Properties predicted by machine learning (not simulated directly):

According to ML-r2SCAN+U and HSE06, GaTe3Rh2F18 [P-1, triclinic] has an intensity of the strongest IR band of 1180 km/mol.
According to ML-DFT-LDA, Ba3Sn5 [Cmcm, orthorhombic] has a Young's modulus of 55 GPa.